Values estimated by a neural network for known or invented materials.

amorphous Si64Al36 oxynitride with 17% N by an ML model of a learned potential => density 2.6 g/cm³